Properties predicted by machine learning for known or invented materials (not simulated directly)

| compound | symmetry | functional | total (electronic + ionic) dielectric constant |
|---|---|---|---|
| InScTe3 | Cc | ML-r²SCAN and r²SCAN+rVV10 | 14.6 |